Crystal, Symmetry, Method, Absorption of a small sphere in water (400 to 700 nm) [μm²/μm³]
MnZr4Au, F-43m, ML-DFT (r2SCAN), 15
Zr-Ni-Rh-W compound ZrNiRhW, "I-4m2, no. 119", ML-DFT (r2SCAN), 11
yttrium rhodium platinum silicide (Y2RhPt3Si4), "P1, no. 1", ML-DFT (r2SCAN), 19
Sr-Cu-Pt compound Sr4CuPt, "I41/amd, no. 141", ML-DFT (r2SCAN), 52
Mg-Zn-Co compound Mg3ZnCo5, "P63/mcm, no. 193", ML-DFT (r2SCAN), 18
Rh3Ir2Pt4, C2/m, ML-DFT (r2SCAN), 7.6
nickel tin telluride (NiSnTe4), "C2/m, no. 12", ML-r2SCAN+rVV10, 17
Y-Pd-Au compound Y3PdAu, "Pmc21, no. 26", ML-DFT (r2SCAN), 24
Y-Ir-Al compound YIr2Al2, "P4/nmm, no. 129", ML-DFT (r2SCAN), 14
SrO2Ga2Sn, "Cmcm, no. 63", ML-DFT (r2SCAN), 17
LaZr15Be6V6Hg, "Cmmm, no. 65", ML-DFT (r2SCAN), 14
UFe2Sn2, I4/mmm, ML-DFT (r2SCAN), 16